Surrogate-model predictions for real and hypothetical materials

When the interface of BiAl0.5Sc0.5O3 with K0.5Ag0.5TaO3, strained to BaTiO3 (001) is calculated with an ML model of a dielectric-dependent hybrid+SOC (remark: this method failed a lab check), the electron barrier from the first layer into the second is -0.1 eV.

When a KMgF3(100)/InP(110) junction is calculated with ML-r²SCAN+rVV10 with HSE06 band edges, the valence offset (film less substrate) is -4.4 eV.

We ran ML-r²SCAN+rVV10 on ThO3 [P21/m] and found that its hole mass is 2.2 m_e.

We ran ML-HSE06+SOC on the interface of GaAsSb (Sb content 93.75%) with In0.5Al0.5As0.3125P0.6875, strained to InP (001) (remark: this method failed a lab check) and found that its electron barrier from the first layer into the second is -0.1 eV.

We ran ML-r²SCAN+rVV10 on B0.263C0.5N0.237:H glass (24 at.% H, ρ = 2.588 g/cm³) (remark: a learned potential made the glass) and found that its formation energy is 0.0 eV/atom.

We ran ML-r²SCAN+rVV10 on amorphous Zn42Ga31W27 oxide (remark: a learned potential made the glass) and found that its density is 5.7 g/cm³.

When a ZnSiO3(010)/Cu3TaS4(110) junction, coincidence cell 2 is calculated with ML-r²SCAN+rVV10 with HSE06 band edges, the valence offset (film less substrate) is -2.6 eV.

When ZrCo2Ga5 [I4/mmm] is calculated with ML-PBEsol, the bulk modulus is 140 GPa.

We ran ML-r2SCAN on glassy copper-zirconium-zinc-silicon (35 at.% Cu, 28 at.% Zr, 25 at.% Zn and 12 at.% Si) (remark: a learned potential made the glass) and found that its density is 7.2 g/cm³.

When P vacancy in InGa7P8 [F-43m] (in the growth that favours it most) is calculated with ML-r²SCAN with HSE06 band edges (remark: further charges may be stable), the formation energy with Fermi level in mid gap is 2.5 eV.

We ran ML-r2SCAN on SrCuAs2 [P4/nmm] and found that its predicted band gap is 0.0 eV.

We ran ML-r2SCAN on Ta-Bi-Ti-La-O glass (cation ratio Ta:Bi:Ti:La = 56:23:12:9) (remark: a learned potential made the glass) and found that its static dielectric constant is 23.

We ran an ML model of a dielectric-dependent hybrid+SOC on β-Al1.25Ga0.75O3/β-Al1.5Ga0.5O3 on β-AlIn0.5Ga0.5O3(001) (remark: this method failed a lab check) and found that its electron barrier from the first layer into the second is 0.2 eV.

When SrWS4 [I41/acd] is calculated with ML-r²SCAN+rVV10, the shear modulus is 14 GPa.

When Sr2Ni3O5 [Cmmm] is calculated with ML-r2SCAN (remark: without LO-TO splitting), the highest zone-center phonon is 613 cm-1.

When the a-SiO2–MnSi interface is calculated with ML-r2SCAN (remark: a learned potential made the glass; this method failed a lab check), the effective work function is 4.4 eV.